Machine-learning estimates, not calculations

At the estimated HSE06 hybrid DFT level, N-site I complexed with B-site Ga in h-boron nitride shows a pair binding energy for Ga_{B}× + I_{N}• -> (Ga_{B}–I_{N})• (positive if bound) of 2.02 eV.
At the surrogate r2SCAN meta-GGA level, Co interstitial migration in zinc-blende aluminum arsenide (1+ charge state) shows a migration barrier of 0.64 eV.
At the ML-estimated HSE06 hybrid DFT level, a Fe interstitial complexed with Ga-site La in zinc-blende gallium(III) arsenide shows a pair binding energy for EF at midgap (positive if bound) of 0.17 eV.
At the surrogate r2SCAN meta-GGA level, Si interstitial migration in ordered zinc-blende InGaAs₂ (4+ charge state) shows a migration barrier of 1.41 eV.
According to estimated HSE06 hybrid DFT, As on Ga's site next to a vacancy of Ga in beta-Ga2O3 [C2/m] has a pair binding energy for As_{Ga}•• + V_{Ga}× -> (As_{Ga}–V_{Ga})•• (positive if bound) of 0.76 eV.
According to ML-predicted HSE06 hybrid DFT, Ba on Ga's site next to Fe on Ga's site in zinc-blende GaP [F-43m] has a pair binding energy for Ba_{Ga}′ + Fe_{Ga}′ -> (Ba_{Ga}–Fe_{Ga})′′ (positive if bound) of -0.17 eV.
At the estimated HSE06 hybrid DFT level, the Hf vacancy complexed with the Hf vacancy in ferroelectric orthorhombic hafnia shows a pair binding energy for V_{Hf}′ + V_{Hf}× -> (V_{Hf}–V_{Hf})′ (positive if bound) of 1.49 eV.
According to surrogate HSE06 hybrid DFT, Al-site Fe complexed with N-site As in wurtzite aluminum nitride (remark: shallow levels aren't counted) has a (+/0) level relative to the valence band maximum of 1.86 eV.
At the ML-predicted r2SCAN meta-GGA level, Fe interstitial migration in rhombohedral lithium tantalate (neutral charge state) shows a migration barrier of 0.87 eV.
At the ML-HSE06 hybrid DFT level, Si-site Sb complexed with Ge-site Bi in zinc-blende SiGe [F4̄3m, No. 216] (ordered arrangement of the alloy atoms) shows a pair binding energy for Bi_{Ge}• + Sb_{Si}• -> (Bi_{Ge}–Sb_{Si})•• (positive if bound) of -0.43 eV.
At the ML-predicted HSE06 hybrid DFT level, the O vacancy complexed with Hf-site In in HZO [Pc, No. 7] (ordered arrangement of the alloy atoms) shows a pair binding energy for EF at the CBM (positive if bound) of 0.94 eV.
According to ML-estimated HSE06 hybrid DFT, the O vacancy complexed with Zr-site Mo in monoclinic zirconium dioxide (remark: shallow levels aren't counted) has a (3+/2+) level's depth below the conduction band minimum of 2.47 eV.
According to surrogate HSE06 hybrid DFT, interstitial F next to interstitial Fe in diamond cubic Si [Fd-3m] has a pair binding energy for Fᵢ• + Feᵢ× -> (Fᵢ–Feᵢ)• (positive if bound) of 0.45 eV.
At the estimated HSE06 hybrid DFT level, a Cu interstitial complexed with In-site Ca in bixbyite indium(III) oxide [Ia3̄, No. 206] shows a pair binding energy for Ca_{In}′ + Cuᵢ• -> (Ca_{In}–Cuᵢ)× (positive if bound) of 0.77 eV.
At the ML-predicted HSE06 hybrid DFT level, Ti-site Nb complexed with Ti-site B in rutile (titania) shows a pair binding energy for neutral pair from neutral constituents (positive if bound) of 2.81 eV.
At the ML-predicted HSE06 hybrid DFT level, Ag on Si's site next to Ge on Si's site in β-Si3N4 [P63/m] (remark: shallow levels aren't counted) shows a (+/0) level relative to the valence band maximum of 0.08 eV.
At the ML-r2SCAN meta-GGA level, Ga interstitial migration in diamond-cubic carbon (3+ charge state) shows a migration barrier of 2.36 eV.
At the estimated r2SCAN meta-GGA level, Sc migration by the vacancy mechanism in CdTe [F-43m] (zinc-blende, on Cd's site, paired with a vacancy of Cd, charge -1) shows a migration barrier of 1.19 eV.
According to ML-predicted HSE06 hybrid DFT, Ga on Si's site next to Sb on C's site in 4H-SiC [P63mc] (remark: shallow levels aren't counted) has a donor ionization energy (+/0) of 2.44 eV.
At the ML-predicted HSE06 hybrid DFT level, B on Mg's site next to Zn on Mg's site in MgO [Fm-3m] shows a pair binding energy for B_{Mg}• + Zn_{Mg}× -> (B_{Mg}–Zn_{Mg})• (positive if bound) of 0.51 eV.
According to surrogate HSE06 hybrid DFT, Hf on Al's site next to Y on Al's site in theta-Al2O3 [C2/m] (remark: shallow levels aren't counted) has an acceptor ionization energy (0/-) of 5.56 eV.
At the ML-HSE06 hybrid DFT level, a Co interstitial complexed with the In vacancy in zinc-blende indium(III) phosphide [F4̄3m, No. 216] shows a pair binding energy for V_{In}× + Coᵢ•• -> (V_{In}–Coᵢ)•• (positive if bound) of 1.06 eV.
At the ML-predicted HSE06 hybrid DFT level, a Fe interstitial complexed with S-site C in 2H-molybdenum disulphide (remark: shallow levels aren't counted) shows a (+/0) level relative to the valence band maximum of 0.25 eV.
At the ML-estimated HSE06 hybrid DFT level, Ga-site Zn complexed with Sb-site N in gallium antimonide-I shows a pair binding energy for EF at the VBM (positive if bound) of 0.26 eV.
At the ML-HSE06 hybrid DFT level, Y migration by the interstitial mechanism in SiO2 [P3221] (α-quartz, charge +3) shows a migration barrier of 0.55 eV.
According to estimated HSE06 hybrid DFT, In-site Y complexed with Zn-site Re in IGZO [P2/m, No. 10] (ordered arrangement of the alloy atoms) (remark: shallow levels aren't counted) has a (4+/3+) level relative to the valence band maximum of 0.93 eV.
According to ML-estimated HSE06 hybrid DFT, a Co interstitial complexed with O-site C in argutite (germania) has a pair binding energy for C_{O}•••• + Coᵢ•• -> (C_{O}–Coᵢ)•••••• (positive if bound) of -1.74 eV.
According to ML-HSE06 hybrid DFT, a native N interstitial complexed with N-site C in wurtzite gallium(III) nitride [P6₃mc, No. 186] has a pair binding energy for C_{N}• + Nᵢ••• -> (C_{N}–Nᵢ)•••• (positive if bound) of 3.56 eV.
According to ML-estimated HSE06 hybrid DFT, a Fe interstitial complexed with Zn-site B in wurtzite zinc(II) oxide [P6₃mc, No. 186] has a pair binding energy for EF at the CBM (positive if bound) of 0.62 eV.
At the ML-HSE06 hybrid DFT level, C on N's site next to Ti on Si's site in Si2N2O [Cmc21] shows a pair binding energy for C_{N}′ + Ti_{Si}× -> (C_{N}–Ti_{Si})′ (positive if bound) of 0.07 eV.
At the estimated r2SCAN meta-GGA level, Pd interstitial migration in zinc-blende ZnS (2+ charge state) shows a migration barrier of 0.77 eV.
According to ML-estimated HSE06 hybrid DFT, Sn-site Sb complexed with Sn-site Cu in α-stannous oxide [P4/nmm, No. 129] (remark: shallow levels aren't counted) has a donor ionization energy (+/0) of 0.54 eV.